Formula, Functional, Remark, Work of separation per unit area [J/m²]
K2Se3(100)/Te2SO7(010) interface, ML-r²SCAN+rVV10, this method failed a lab check, 0.22